Machine-learning estimates for possibly hypothetical materials (not simulated directly).

ML-r²SCAN+rVV10 run on I4/mmm In(101) on a Fm3̄m Cu(100) substrate (remark: this method failed a lab check) finished: work per unit area to separate the interface into two free surfaces = 2.20 J m-2